compound & method & unrelaxed work of separation W_sep [J/m²] \\
\hline
ML WSi₂N₄ in contact with W(100) & ML-r2SCAN+rVV10 & 1.1 \\
ML BiOBr in contact with HfN(100) & ML-r2SCAN+rVV10 & 1.0 \\
monolayer SnSe on 1T-TaS2 & ML-r2SCAN+rVV10 & 0.4 \\
ML GaS in contact with Re(101̄0) & ML-r2SCAN+rVV10 & 1.7 \\